Machine-learning estimates, not calculations

Compound & Space group & System & Functional & Remark & Result \\
\hline
baddeleyite-type hafnium oxide & - & (Be_{Hf}–Na_{i}) defect complex & ML-hybrid DFT (HSE06) & - & binding energy of the complex (neutral defects, energy cost of separating the pair) 5.58 eV \\
ordered Hf0.5Zr0.5O2 & Pc, #7 & (B_{Hf}–Mg_{Zr}) defect complex, ordered alloy & surrogate hybrid DFT (HSE06) & shallow levels aren't counted & transition level ε(-1/-3) measured from the VBM 1.72 eV \\
gallium nitride & - & (B_{Ga}–Ta_{Ga}) defect complex & ML-predicted hybrid DFT (HSE06) & - & binding energy of the complex (B_{Ga}^0 + Ta_{Ga}^+2 → (B_{Ga}-Ta_{Ga})^+2, energy cost of separating the pair) 0.24 eV \\
α-quartz silica & - & (Se_{O}–Se_{O}) defect complex & ML-hybrid DFT (HSE06) & - & binding energy of the complex (Se_{O}^0 + Se_{O}^+1 → (Se_{O}-Se_{O})^+1, energy cost of separating the pair) 0.89 eV \\
4H-silicon carbide & - & (B_{C}–Sn_{Si}) defect complex & surrogate hybrid DFT (HSE06) & shallow levels aren't counted & transition level ε(0/-1) measured from the VBM 0.93 eV \\
rutile TiO2 & P42/mnm & Al on Ti's site next to Ca on Ti's site & surrogate hybrid DFT (HSE06) & - & binding energy of the complex (Al_{Ti}^-1 + Ca_{Ti}^-2 → (Al_{Ti}-Ca_{Ti})^-3, energy cost of separating the pair) -0.04 eV \\
Si2N2O & Cmc21 & Ge on Si's site next to interstitial Cu & estimated hybrid DFT (HSE06) & - & binding energy of the complex (neutral defects, energy cost of separating the pair) 1.08 eV \\
monoclinic ZrO2 & P21/c & Cl on O's site next to Re on Zr's site & estimated hybrid DFT (HSE06) & shallow levels aren't counted & transition level ε(0/-1) measured from the VBM 4.45 eV \\